Sb on the Ge site in GeHf3O8 (space group I-42m) (under the most favorable growth conditions for the defect) was studied in ML-r²SCAN with HSE06 band edges (remark: further charges may be stable), where its formation energy with Fermi level at valence band top (charge 0) equals 2.23 eV.

Interstitial H in Cu2In2SSe3 (space group C2) (under the most favorable growth conditions for the defect) was studied in ML-r²SCAN with HSE06 band edges (remark: further charges may be stable), where its formation energy with Fermi level at valence band top (charge 0) equals 1.79 eV.

Within ML-r²SCAN with HSE06 band edges, a Cu self-interstitial in AsCuSr (space group P6_3/mmc) (under the most favorable growth conditions for the defect) (remark: further charges may be stable) is found to have a formation energy with Fermi level at valence band top (charge 0) of 2.70 eV.

A Se vacancy in Ag2BeSe4Si (space group I-4) (under the most favorable growth conditions for the defect) was studied in ML-r²SCAN with HSE06 band edges (remark: further charges may be stable), where its formation energy with Fermi level at valence band top (charge 0) equals 1.78 eV.

N on Te's site in Zn4TeSe3 (space group P-43m) (in the growth that favours it most) was studied in ML-r²SCAN+rVV10 with HSE06 band edges (remark: further charges may be stable), where its formation energy with Fermi level at valence band top (charge 0) equals 2.39 eV.

Within ML-r²SCAN+rVV10 with HSE06 band edges, N on the As site in Ag3As2K3 (space group R-3m) (under the most favorable growth conditions for the defect) (remark: further charges may be stable) is found to have a formation energy with Fermi level at valence band top (charge 0) of 2.97 eV.

Within ML-r²SCAN+rVV10 with HSE06 band edges, F on the S site in Hf3S8Ti (space group R-3m) (under the most favorable growth conditions for the defect) (remark: further charges may be stable) is found to have a formation energy with Fermi level at valence band top (charge 0) of 0.84 eV.

Within ML-r²SCAN with HSE06 band edges, N on Te's site in RhGeTe (space group Pbca) (in the growth that favours it most) (remark: further charges may be stable) is found to have a formation energy with Fermi level at valence band top (charge 0) of 4.97 eV.

Within ML-r²SCAN with HSE06 band edges, F on the O site in Ba4Ge3O10 (space group I4/mmm) (under the most favorable growth conditions for the defect) (remark: further charges may be stable) is found to have a formation energy with Fermi level at valence band top (charge 0) of 0.59 eV.

Within ML-r²SCAN with HSE06 band edges, interstitial H in Cu3PSSe3 (space group Cm) (under the most favorable growth conditions for the defect) (remark: further charges may be stable) is found to have a formation energy with Fermi level at valence band top (charge 0) of 1.92 eV.

Within ML-r²SCAN+rVV10 with HSE06 band edges, Zr on the Mg site in MgTe (space group P6_3mc) (under the most favorable growth conditions for the defect) (remark: further charges may be stable) is found to have a formation energy with Fermi level at valence band top (charge 0) of 1.85 eV.

Li on the Hg site in Cu2GeHgS4 (space group Pmn2_1) (under the most favorable growth conditions for the defect) was studied in ML-r²SCAN with HSE06 band edges (remark: further charges may be stable), where its formation energy with Fermi level at valence band top (charge 0) equals 0.72 eV.